# Properties predicted by machine learning for real and hypothetical materials

We ran ML-r2SCAN+rVV10, averaged at 300 K on triclinic calcium chromium tin oxide CaCr4Sn3O16 (P-1) and found that its ⟨mh*⟩ is 5.2 m_e.
When In0.0625Al0.625Ga0.3125As0.875Sb0.125/In0.125Al0.8125Ga0.0625As0.5Sb0.5 on InP(001) is calculated with ML-HSE06 with spin–orbit coupling (remark: this method failed a lab check), the VBO (In0.0625Al0.625Ga0.3125As0.875Sb0.125 − In0.125Al0.8125Ga0.0625As0.5Sb0.5) is -0.16 eV.
When monoclinic intermetallic Mo3Zr2Ag4 (C2/m) is calculated with ML-r²SCAN, the bulk elastic modulus is 146 GPa.
We ran ML-HSE06 with spin–orbit coupling on Si0.9375Sn0.0625/Si0.25Ge0.6875Sn0.0625 on Si0.375Ge0.625(001) (remark: this method failed a lab check) and found that its VBO (Si0.9375Sn0.0625 − Si0.25Ge0.6875Sn0.0625) is -0.54 eV.